Predictions of a model fitted to DFT for materials that may not exist (not first-principles results):

Within ML-HSE06, CoFeAlS4 (P4122) is found to have a static k value of 13.
Within ML-r2SCAN, neutral v_Mg in ZrMg2 (I4/mmm, no. 139) (magnesium chemical potential at its upper limit) is found to have an E_form of 1.3 eV.
Within ML-r2SCAN, amorphous Si67Ba29Al4 oxynitride with 15% N (remark: a learned potential made the glass) is found to have a static dielectric constant of 9.
bismuth oxyselenide (112) (I4/mmm) covered by nickel disilicide (111) (Fm-3m) was studied in ML-r²SCAN+rVV10 (remark: this method failed a lab check), where its work of separation equals 1.2 J m-2.
Within an ML model of a dielectric-dependent hybrid with spin–orbit coupling, the PbHf0.25Ti0.75O3/lanthanum indate heterojunction, coherently strained to (001)-oriented LaInO3 (remark: this method failed a lab check) is found to have a barrier height for electrons going from PbHf0.25Ti0.75O3 to LaInO3 of 1.5 eV.
N_O in MgCdO2 (Cm, no. 8) was studied in ML-HSE06 (remark: further charges may be stable), where its acceptor ionization energy (0/−1) equals 2.1 eV.
Within ML-HSE06 with spin–orbit coupling, the Si0.3125Ge0.6875/Si0.5625Cu0.4375 heterojunction, coherently strained to (110)-oriented Si0.25Ge0.75 (remark: this method failed a lab check) is found to have a barrier height for holes going from Si0.3125Ge0.6875 to Si0.5625Cu0.4375 of 0.3 eV.
Within ML-r2SCAN, neutral v_Ni in Ni3Ga2Al2 (R-3m, no. 166) (nickel chemical potential at its upper limit) is found to have an E_form of 1.1 eV.
Al83Ta10Si7 glass (at.%) was studied in ML-r2SCAN (remark: a learned potential made the glass), where its formation energy relative to the pure elements equals 0.0 eV/atom.
Within ML-r2SCAN, NiCuAu (Cmcm, no. 63) is found to have a predicted E_g of 0.0 eV.
Within ML-r²SCAN with HSE06 band edges, Co_Sc in scandium orthoniobate (P2/c, no. 13) (remark: further charges may be stable) is found to have an acceptor ionization energy (0/−1) of 2.3 eV.
Within ML-r²SCAN+rVV10 with HSE06 band edges, Au_Se in CdZnSe2 (P-4m2, no. 115) (under the most favorable growth conditions for the defect) (remark: further charges may be stable) is found to have a formation energy ΔE_f with the Fermi level at the center of the bandgap of 1.6 eV.
RbHfZr2TaN5 (P3m1) was studied in ML-r2SCAN, where its shear modulus equals 104 GPa.
amorphous Si0.64Ca0.36O1.213N0.285 was studied in ML-r²SCAN+rVV10 (remark: a learned potential made the glass), where its density equals 2.8 g/cm3.
Cr_Cu in Cu4ZnFeGe2S8 (Amm2, no. 38) (under the most favorable growth conditions for the defect) was studied in ML-r²SCAN+rVV10 with HSE06 band edges (remark: further charges may be stable), where its formation energy ΔE_f with the Fermi level at the center of the bandgap equals 1.7 eV.
zirconia(001) (P42/nmc) covered by erbium arsenide (100) (Fm-3m) was studied in ML-r²SCAN+rVV10 (remark: this method failed a lab check), where its work of separation equals 1.1 J m-2.
BiScO3/YAl0.5Lu0.5O3 on SrHfO3(001) was studied in an ML model of a dielectric-dependent hybrid with spin–orbit coupling (remark: this method failed a lab check), where its barrier height for holes going from BiScO3 to YAl0.5Lu0.5O3 equals 0.5 eV.
Lu6Ge4O17 (P2/c) was studied in ML-r2SCAN (remark: without LO-TO splitting), where its highest Γ-point phonon frequency equals 898 1/cm.
Within ML-r²SCAN+rVV10, platinum manganese (001) (P4/mmm) covered by Pt2Ge(10-10) (P-62m) (remark: this method failed a lab check) is found to have a work of separation of 3.9 J m-2.
the Ba4SrCaO6 (1 1 0) surface (P-43n, no. 218) was studied in ML-r2SCAN, where its ionisation energy equals 3.2 eV.
Within ML-r2SCAN, Sr solute in Ir at 850 K is found to have a free energy of solute segregation to grain boundaries of -2.3 eV.
Ag(001) on SiC(110) (zinc blende structure) was studied in ML-r²SCAN+rVV10 with HSE06 band edges, where its Schottky barrier to the conduction band equals 0.6 eV.
Within ML-r2SCAN, Sr2Zn2Ge3O9 (P-62c, no. 190) is found to have a static k value of 10.
Within ML-r2SCAN, TlPuV2O8 (Cmcm, no. 63) (remark: without LO-TO splitting) is found to have a highest Γ-point phonon frequency of 975 1/cm.
A neutral O vacancy in Sb8Te3O9 (P-1) (O-rich) was studied in ML-r²SCAN+rVV10, where its E_form equals 3.2 eV.
Within ML-r²SCAN+rVV10 with HSE06 band edges, Te_Sb in AuSbS3 (Pnma, no. 62) (remark: further charges may be stable) is found to have a (+1/0) donor level above the valence band of 0.8 eV.
Within ML-r²SCAN and r²SCAN+rVV10, BaMg4Te4S (P213) is found to have a static k value of 10.
Within ML-r2SCAN, TaNi2 on Si(001), with segregated Pt is found to have a γ_int of 0.0 J m-2.
Sb4O4ICl3 (C2221, no. 20) was studied in ML-r²SCAN+rVV10, where its effective mass of electrons equals 0.7 m_0.
Ni8GaGe2 (Immm, no. 71) was studied in ML-r2SCAN, where its ρ(300 K) equals 15 micro-ohm cm.
PrNd3Ho12O24 (P1, no. 1) was studied in ML-r2SCAN, where its shear modulus equals 65 GPa.
MnVSe3F (C2/m, no. 12) was studied in ML-r²SCAN+rVV10, where its predicted E_g equals 0.0 eV.